ML-r²SCAN+rVV10 predicts that the (0 0 1) surface of tetragonal strontium zirconium oxide Sr₄Zr₃O₁₀ in I4/mmm has an ionization energy of 4.57 eV.

ML-r²SCAN+U predicts that the (1 0 0) surface of orthorhombic Mo₂Si₂O₇ in Fdd2 has an ionization energy of 5.85 eV.

ML-r²SCAN+rVV10 gives the (11-20) surface of rhombohedral AlCdAsSe in R3m an ionization energy of 5.80 eV.

ML-r²SCAN+rVV10 gives the (1 0 0) surface of orthorhombic mercury lead selenide HgPbSe₂ in Pnma an ionization energy of 5.04 eV.

ML-DFT (r2SCAN) gives the (10-1) surface of Gd(SH)S in P21/m an ionization energy of 5.99 eV.

ML-r²SCAN+rVV10 gives the (100) surface of NH4SbO2 in P21/c an ionization energy of 5.24 eV.

ML-r²SCAN+rVV10 predicts that the (01-11) surface of trigonal aluminum vanadium oxide Al₄V₂O₁₁ in P321 has an ionization energy of 7.59 eV.

ML-r²SCAN+rVV10 gives the (10-1) surface of C10H9N in P21/c an ionization energy of 5.14 eV.

ML-DFT (r2SCAN) predicts that the (10-1) surface of Li2ZrO3 in C2/m has an ionization energy of 5.78 eV.

ML-DFT (r2SCAN) gives the (100) surface of TaNbO4 in P-43m an ionization energy of 4.27 eV.

ML-r²SCAN+rVV10 predicts that the (0001) surface of rhombohedral calcium yttrium oxide CaY₂O₄ in R-3m has an ionization energy of 6.27 eV.

ML-r²SCAN+rVV10 gives the (0 0 1) surface of orthorhombic Sc₂S₃ (scandium(III) sulfide) in Pnma an ionization energy of 6.20 eV.

ML-DFT (r2SCAN) gives the (1 0 0) surface of orthorhombic La₂Te₃ (lanthanum(III) telluride) in Pnma an ionization energy of 5.35 eV.

ML-DFT (PBEsol) predicts that the (1 0 0) surface of orthorhombic barium lutetium selenide BaLu₂Se₄ in Pnma has an ionization energy of 4.30 eV.

ML-DFT (r2SCAN) gives the (0 0 1) surface of monoclinic BeBr₂Cl in C2 an ionization energy of 7.17 eV.

ML-r²SCAN+rVV10 predicts that the (0001) surface of trigonal Zr(SeO₃)₂ (zirconium selenite) in P-3 has an ionization energy of 6.35 eV.